Neural-network predictions.

Formula  Method  Remark  Work of adhesion (limited to the metal's work of cohesion) [J m-2]
Zn(0001) deposited on In2O3(01−12) (corundum type)  ML-r2SCAN+rVV10  this method failed a lab check  1.1
Pd(001) deposited on Ti-ended 312 MAX-structured Ti3SiC2(0001)  ML-r2SCAN+rVV10  this method failed a lab check  4.2
Pb(111) on Li2SiO3(100) (lithium metasilicate structure)  ML-r2SCAN+rVV10  this method failed a lab check  0.30
Ti(0001) deposited on pseudobrookite-structured Ta3N5(011)  ML-r2SCAN+rVV10  this method failed a lab check  3.7
Ag(111) deposited on β-YF3-structured YF3(010)  ML-r2SCAN+rVV10  this method failed a lab check  0.37
AgMg(110) deposited on O-ended delafossite-structured PtCoO2(0001)  ML-r2SCAN+rVV10  this method failed a lab check  2.2
In(101) deposited on fluorite-structured CeO2(111)  ML-r2SCAN+rVV10  this method failed a lab check  0.8
Sc(0001) deposited on scheelite-structured HfGeO4(112)  ML-r2SCAN+rVV10  this method failed a lab check  3.1
Ni(001) on Mo-ended MoC(0001) (tungsten carbide structure)  ML-r2SCAN+rVV10  this method failed a lab check  5
Sb(0001) on Pd-ended PdCoO2(0001) (delafossite structure)  ML-r2SCAN+rVV10  this method failed a lab check  0.6
Cd(0001) deposited on Sr-ended orthorhombic perovskite-structured SrHfO3(010)  ML-r2SCAN+rVV10  this method failed a lab check  0.7
Ca(111) deposited on fluorite-structured NiSi2(110)  ML-r2SCAN+rVV10  this method failed a lab check  1.1